Surrogate-model predictions

2H-WS2 (P63/mmc), Li on W's site next to a vacancy of W by surrogate HSE06 → binding energy (positive if they attract) (Fermi level at the valence band's top) 2.06 eV
wurtzite GaN (P6₃mc, #186), native Ga interstitial next to a Lu atom occupying a Ga lattice site (Gaᵢ–Lu_{Ga}) by ML-predicted HSE06 → binding energy (positive if they attract) (Fermi level at mid-gap) 1.01 eV
InGaZnO₄ (P2/m, #10), Si atom occupying a Ga lattice site next to a Nb atom occupying an In lattice site (Si_{Ga}–Nb_{In}), an ordered alloy by estimated HSE06 → binding energy (positive if they attract) (Nb_In(+2) + Si_Ga(+1) → Nb_In–Si_Ga(+3)) -0.42 eV
monoclinic HfO2 (P21/c), Si on O's site next to Y on Hf's site by ML-HSE06 → binding energy (positive if they attract) (Si_O(0) + Y_Hf(-1) → Si_O–Y_Hf(-1)) 0.28 eV